# Machine-learning estimates (not first-principles results)

Formula & Symmetry & Functional & Remark & Result \\
\hline
TaHfTe & P4/nmm & ML-r2SCAN+D4 & - & shear modulus 36.6 GPa \\
trigonal Nd2O2Se(01-11) with a fcc Rh(100) overlayer & - & ML-r2SCAN+rVV10 with HSE06 band edges & this method failed a lab check; 4f levels left out & electron barrier 1.48 eV \\